Estimates from a network trained on simulations for real and hypothetical materials

| compound | space group | method | K/G |
|---|---|---|---|
| HfZr12Ag3 | P4/mmm | ML-r2SCAN meta-GGA | 2.36 |
| BaGa4Cu2Au2O11 | P-1 | ML-r2SCAN+U | 2.71 |
| Sn4(V2O4)(PO4)2 | P21/c | ML-r2SCAN meta-GGA | 1.51 |
| Zr2PdAs | No. 11 | ML-r2SCAN meta-GGA | 2.24 |
| NiInTaS3 | Cmcm | ML-r2SCAN meta-GGA | 1.69 |
| CaV2Mg4 | No. 139 | ML-r2SCAN meta-GGA | 1.49 |
| TcNi6B12Mo2 | P63 | ML-r2SCAN meta-GGA | 2.06 |
| ScPtGe | Pnma | ML-r2SCAN meta-GGA | 2.59 |
| PdSn2 | No. 225 | ML-r2SCAN meta-GGA | 3.96 |
| Gd4Sc3Al4Ni2W | No. 25 | ML-r2SCAN meta-GGA | 1.91 |
| Rb2Ca3Hf7Br36 | No. 160 | ML-r2SCAN+rVV10 | 1.98 |
| Ba3YRhO6 | No. 167 | ML-r2SCAN meta-GGA | 1.99 |
| Fe2In2Al | P63mc | ML-r2SCAN meta-GGA | 1.79 |
| Fe2RuGe4 | No. 166 | ML-r2SCAN meta-GGA | 1.89 |
| Zn6SF11 | No. 1 | ML-r2SCAN+U | 3.23 |
| Y3Co | No. 10 | ML-r2SCAN meta-GGA | 2.07 |
| Y8Mn4Ag3O | No. 6 | ML-r2SCAN meta-GGA | 2.08 |
| AgGaTe4 | No. 11 | ML-r2SCAN meta-GGA | 1.88 |
| SrWPbO5F2 | No. 14 | ML-r2SCAN meta-GGA | 2.51 |
| CsCrNi4As2O12 | No. 14 | ML-r2SCAN+U | 1.78 |
| Ti15W17 | Fm-3m | ML-r2SCAN meta-GGA | 3.26 |
| NaDyF4 | No. 1 | ML-r2SCAN meta-GGA | 2.11 |
| Ti2Mn2Co2GeSi | No. 115 | ML-r2SCAN meta-GGA | 1.63 |
| HfPdAu2 | No. 123 | ML-r2SCAN meta-GGA | 3.87 |